Estimated by a model fitted to DFT

With estimated r2SCAN+rVV10, we obtain for HfN(100) covered by RhSi(110) a work per unit area to separate the interface into two free surfaces of 2.4 J m-2.